{"formula": "C11H12N2O9", "sg": "P-1", "xc": "ML-r2SCAN+rVV10", "predicted Eg^dir [eV]": 2.92}
{"formula": "CuNiGa2", "sg": "Aea2", "xc": "ML-DFT-r2SCAN", "quasi-static Q_LSPR (−ε1/ε2) at 633 nm": 0.17}